Estimates, from a fitted model

Columns: ML-estimated atomic volume Ω [Å³]; ML-estimated Youngs modulus [GPa]; ML-estimated bulk modulus [GPa]; ML-estimated enthalpy of formation from the elements [eV/atom]
EuP3C3BrClO13 15.66, 42.6, 27.7, -2.07
SmV5O14 13.68, 73, 69, -2.59
Sc2FeCo0.1B2Ir4.9 13.23, 288, 259, -0.72
KNa8Ga3P6 23.0, 44.9, 31.7, -0.57
AsH9S2O4 11.23, 16.9, 13.7, -0.76
SrAlAs3 (space group P21/c) 24.3, 76, 51, -0.78
NaRb2BiCl6 30.5, 25.2, 19.5, -1.73
Er5Mn3Co3Ge4 (space group Pmmn) 17.85, 149, 106, -0.62
GaNa11In4O2N2 19.93, 52, 38.4, -0.62
Cs2KAlBr6 (space group R-3m) 36.6, 16.2, 12.8, -1.91
La3Si2Te8I (space group C2/c) 32.9, 43.8, 33.5, -1.10
SrEr2Se4 (space group Pnma) 27.0, 73, 59, -2.18
ZnAs2H12C6O14 10.38, 24.6, 18.2, -0.90
In7Rh3Sc (space group R-3c) 19.75, 126, 104, -0.52
HoSnRu2 17.65, 201, 165, -0.51
Ba14MnSb11 39.3, 41.8, 31.0, -1.14
Ba9In6Ga4Br6O21 18.50, 90, 74, -2.44
Cs2KScCl6 31.8, 27.8, 19.4, -2.44
Na3MoBrO4 17.52, 42.6, 32.8, -2.09
Hg2BiO3F (space group Ibam) 16.29, 48.7, 53, -1.04
LiTaMnP2HO9 11.47, 103, 77, -2.52
KPrBP2HO9 12.27, 88, 64, -2.78
Sc2H4Te2P2O9F2 13.12, 55, 41.8, -2.21
SbCSe2F6 18.67, 15.2, 11.6, -1.55